Surrogate-model predictions

3C-SiC (F-43m), In on C's site next to Na on Si's site by ML-estimated HSE06 hybrid DFT => pair binding energy for In$_{C}$ (q = +1) + Na$_{Si}$ (q = -1) → (In$_{C}$–Na$_{Si}$) (q = 0) (isolated defects minus complex) 3.44 eV